Machine-learning estimates for real and hypothetical materials:

ML-r2SCAN gives a neutral O vacancy in Cd2 Mg1 O3 in #59 (O-rich) a formation energy of 3.27 eV.
ML-r2SCAN+rVV10 gives a neutral S vacancy in diindium trisulfide (In2S3) in #12 (S-rich) a formation energy of 2.14 eV.